{"formula": "Ba3In2", "sg": "I4/mmm", "xc": "ML-r2SCAN", "remark": "probably metallic, and in good metals electrons carry most of the heat", "minimum lattice thermal conductivity [W m-1 K-1]": 0.256}